monoclinic KTl$_{2}$LaBr$_{6}$ (P2$_{1}$/c) was studied in ML-r2SCAN+rVV10, where its CBM effective mass equals 14.5 mₑ.
Within ML-r2SCAN, RbNbOBr4 (C2) is found to have a CBM effective mass of 2.37 mₑ.
orthorhombic Sr$_{2}$Al$_{6}$Te$_{8}$Se$_{9}$ (Cmce) was studied in ML-r2SCAN+rVV10, where its CBM effective mass equals 1.05 mₑ.
Within ML-r2SCAN+rVV10, rhombohedral RbYIn$_{2}$Cl$_{6}$ (R3) is found to have a CBM effective mass of 1.57 mₑ.
Within ML-r2SCAN+U, monoclinic Na$_{3}$Fe$_{3}$TiO$_{8}$ (P2/m) is found to have a CBM effective mass of 3.1 mₑ.
Within ML-r2SCAN, CdHg8Ge3Se4S8 (Cmc21) is found to have a CBM effective mass of 0.143 mₑ.
hexagonal Lu$_{3}$NiAlS$_{7}$ (P6$_{3}$) was studied in ML-r2SCAN, where its CBM effective mass equals 6.1 mₑ.
Within ML-r2SCAN, orthorhombic Ag$_{2}$HgSiSe$_{2}$S$_{2}$ (Fmm2) is found to have a CBM effective mass of 0.148 mₑ.
monoclinic C$_{3}$H$_{6}$Br$_{10}$O$_{2}$ (Pc) was studied in ML-r2SCAN+rVV10, where its CBM effective mass equals 3.8 mₑ.
Within ML-r2SCAN, orthorhombic RbBaNbO$_{4}$ (Pnma) is found to have a CBM effective mass of 0.66 mₑ.
Within ML-r2SCAN+rVV10, monoclinic Fr$_{3}$Y$_{3}$Te$_{4}$Se$_{2}$ (Pm) is found to have a CBM effective mass of 0.51 mₑ.
cubic LiAl$_{4}$BO$_{8}$ (F$\bar{4}$3m) was studied in ML-r2SCAN, where its CBM effective mass equals 0.48 mₑ.
Within ML-r2SCAN+U+rVV10, triclinic AuRuF$_{6}$ (P$\bar{1}$) is found to have a CBM effective mass of 5.2 mₑ.
Within ML-r2SCAN+rVV10, tetragonal SrIn$_{2}$Se$_{4}$ (I422) is found to have a CBM effective mass of 0.31 mₑ.
Within ML-r2SCAN, Li2YScC2 (F-43m) is found to have a CBM effective mass of 0.45 mₑ.
CsNp2PaO9 (R3) was studied in ML-HSE06, where its CBM effective mass equals 4.4 mₑ.
AgCuReCl6 (R-3) was studied in ML-r2SCAN+rVV10, where its CBM effective mass equals 3.2 mₑ.
Within ML-r2SCAN+U, triclinic TiV$_{2}$O$_{7}$ (P1) is found to have a CBM effective mass of 1.46 mₑ.
hexagonal CsAs$_{4}$O$_{6}$(N$_{3}$) (P6/mmm) was studied in ML-r2SCAN, where its CBM effective mass equals 0.71 mₑ.
Within ML-r2SCAN+rVV10, monoclinic Hg$_{2}$P$_{3}$Br (C2/c) is found to have a CBM effective mass of 0.32 mₑ.
Within ML-r2SCAN+rVV10, rhombohedral SrCa$_{2}$GeI$_{2}$ (R3m) is found to have a CBM effective mass of 0.43 mₑ.
orthorhombic Cs$_{2}$BiWO$_{4}$(PO$_{4}$) (Ibca) was studied in ML-r2SCAN, where its CBM effective mass equals 2.10 mₑ.
Within ML-r2SCAN, CoH27C27SO4 (P-1) is found to have a CBM effective mass of 15.4 mₑ.
cubic Rb$_{2}$NaAmCl$_{6}$ (Fm$\bar{3}$m) was studied in ML-r2SCAN+rVV10, where its CBM effective mass equals 8.2 mₑ.
hexagonal DyGaO$_{3}$ (P6$_{3}$cm) was studied in ML-r2SCAN, where its CBM effective mass equals 0.39 mₑ.
tetragonal K$_{4}$TeSe (P4/mmm) was studied in ML-r2SCAN+rVV10, where its CBM effective mass equals 0.35 mₑ.
tetragonal In$_{4}$SbP$_{3}$ (P$\bar{4}$m2) was studied in ML-r2SCAN+rVV10, where its CBM effective mass equals 0.063 mₑ.
CsAl2Cu3S5 (P1) was studied in ML-r2SCAN, where its CBM effective mass equals 0.32 mₑ.
orthorhombic Sr$_{3}$BiP (Pnma) was studied in ML-r2SCAN, where its CBM effective mass equals 0.176 mₑ.
Within ML-r2SCAN+rVV10, monoclinic C$_{9}$Si$_{8}$N$_{2}$O (P2$_{1}$) is found to have a CBM effective mass of 0.97 mₑ.
orthorhombic NaBr (Cmcm) was studied in ML-r2SCAN, where its CBM effective mass equals 0.32 mₑ.
monoclinic Se$_{2}$H$_{10}$N$_{2}$O$_{6}$P$_{2}$Zn$_{2}$ (P2$_{1}$/c) was studied in ML-r2SCAN+rVV10, where its CBM effective mass equals 0.65 mₑ.